Surrogate-model predictions

Task: estimate the ML-predicted r2SCAN+rVV10 result for P63/mmc Ta2GaC(0001) on Pm-3n Nb3Au(100).
Answer: interface separation energy 5 J/m²

Q: What does ML-predicted r2SCAN+rVV10 give for MgB₂(0001) (P6/mmm) on CaWO₄(101) (I4₁/a) (remark: this method failed a lab check: work of separation)?
A: The interface separation energy is 0.8 J/m².

Task: estimate the ML-predicted r2SCAN+rVV10 result for CuSe₂(010) (Pnnm) on Zr(101̄1) (P6₃/mmc).
Answer: interface separation energy 4.2 J/m²

Q: What does ML-predicted r2SCAN+rVV10 give for CaPdF₆(011̄2) (R3̄) on CaTiO₃(001) (Pnma)?
A: The interface separation energy is 1 J/m².

Q: What does ML-predicted r2SCAN+rVV10 give for I4/mmm NbGa3(001) on Im-3m Nb(100)?
A: The interface separation energy is 3.5 J/m².

Task: estimate the ML-predicted r2SCAN+rVV10 result for Mo₅Si₃(110) (I4/mcm) on Na₃P(0001) (P6₃/mmc) (remark: this method failed a lab check: work of separation).
Answer: interface separation energy 1.2 J/m²

Task: estimate the ML-predicted r2SCAN+rVV10 result for the Bi(0001)–SrO-terminated SrTiO₃(001) interface (remark: this method failed a lab check: a work of adhesion's change between two substrates).
Answer: work of interfacial separation per unit area 0.4 J/m²

Q: What does ML-predicted r2SCAN+rVV10 give for Pm-3m Sr3SnO(100) on Pnnm FeSe2(010) (remark: this method failed a lab check: work of separation)?
A: The interface separation energy is 1.8 J/m².

Task: estimate the ML-predicted r2SCAN+rVV10 result for Ir₄Si₅(101̄) (P2₁/m) on AlSb(110) (F4̄3m) (remark: this method failed a lab check: work of separation).
Answer: interface separation energy 1.5 J/m²

Task: estimate the ML-predicted r2SCAN+rVV10 result for Cu(111) on NbC(110) (rock salt structure) (remark: this method has passed no lab check, and failed one on pairs that react).
Answer: work of interfacial separation per unit area 3.4 J/m²

Task: estimate the ML-predicted r2SCAN+rVV10 result for Ti₂O(0001) (P3̄m1) on ScTaO₄(010) (P2/c) (remark: this method failed a lab check: work of separation).
Answer: interface separation energy 2.5 J/m²

Q: What does ML-predicted r2SCAN+rVV10 give for Pd₄S(110) (P4̄2₁c) on CaCd₂P₂(0001) (P3̄m1) (remark: this method failed a lab check: work of separation)?
A: The interface separation energy is 2.2 J/m².

Task: estimate the ML-predicted r2SCAN+rVV10 result for NaHF₂(011̄2) (R3̄m) on SnO₂(100) (P4₂/mnm).
Answer: interface separation energy 1.2 J/m²

Q: What does ML-predicted r2SCAN+rVV10 give for WC(112̄0) (P6̄m2) on CaAg(001) (Cmcm)?
A: The interface separation energy is 2.4 J/m².

Q: What does ML-predicted r2SCAN+rVV10 give for Be(0001) on Si-ended La2SiO5(010) (X1 oxyorthosilicate structure) (remark: this method failed a lab check: a work of adhesion's change between two substrates)?
A: The work of interfacial separation per unit area is 0.8 J/m².

Task: estimate the ML-predicted r2SCAN+rVV10 result for LiNbO₂(0001) (P6₃/mmc) on SnNb₂O₆(100) (C2/c).
Answer: interface separation energy 1.2 J/m²